Estimates, from a fitted model

Columns: ML-estimated electron affinity [eV]; ML-estimated static dielectric constant; ML-estimated bulk modulus B [gigapascals]
BaCu2GeO4, 3.00, 11, 79
BaAg6GeSe6, 3.88, 13, 41.2
cesium sodium tin fluoride (Cs2Na2SnF8), 0.73, 6.7, 30.6
BaAg2SiSe4 (P3_1), 3.75, 12, 43.5
RbNa2As, 1.64, 16, 21.8
Si0.5Ge0.53Te, 4.11, 16, 27.8
mercury cadmium tin sulfide (HgCd2SnS4) (P3_1), 4.58, 13, 40.1
AlP0.99As0.01, 4.24, 10, 89
BaBr1.75Cl0.25, 1.43, 9, 28.1
Ba3Fe2Te3S2, 3.07, 14, 37.2
Sb0.4512Bi0.6768Se2, 4.44, 80, 35.7
Al0.88Ga0.12As, 4.04, 11, 74
cesium potassium sodium antimonide (Cs0.25K2Na0.75Sb) (Fm-3m), 1.31, 13, 16.7
Mg2HCN2F3, 1.53, 6.1, 55
calcium copper tin oxide (CaCu2SnO4), 3.19, 9, 107
cesium aluminum antimonide (CsAl2Sb), 2.00, 16, 21.3
MgCu2GeSe4, 4.37, 10, 64
Rb7Na2SbAs2, 1.30, 12, 15.2
BaSrAl2Si2N6, 0.17, 14, 141
GeHgRb2Te4, 3.85, 11, 16.7
H6PdCNCl3, 3.93, 4.5, 13.7
K2AgC3S3As3, 2.77, 8, 14.2
cesium sodium arsenide (CsNa2As), 1.37, 17, 19.7
BaSnH5Br3N2, 2.53, 9, 16.1